Surrogate-model predictions

Task: estimate the ML-predicted r2SCAN+rVV10 result for a Pt(001) coating on B-terminated CuAl2-type W₂B(001) (remark: this method has passed no lab check, and failed one on pairs that react).
Answer: work of separation (WoS) 4.87 J m⁻²

Q: What does ML-predicted r2SCAN+rVV10 give for a Rh(111) coating on Ca-terminated orthorhombic perovskite-type CaZrO₃(010) (remark: this method failed a lab check: a work of adhesion's change between two substrates)?
A: The work of separation (WoS) is 1.36 J m⁻².

Q: What does ML-predicted r2SCAN+rVV10 give for a Pd₂Si(10-10)/CaO(100) stack (remark: this method failed a lab check: work of separation)?
A: The work of interfacial separation is 1.23 J m⁻².

Q: What does ML-predicted r2SCAN+rVV10 give for an Au(100)/CdSnAs₂(110) stack (remark: this method failed a lab check: work of separation)?
A: The work of interfacial separation is 1.53 J m⁻².